Rough figures, taken from calculations and perturbed at random

cubic diamond (C), Vac$_{\mathrm{C}}$-S$_{\mathrm{C}}$ complex; approximate HSE06; binding energy (positive if they attract) (between neutral defects) 10.16 eV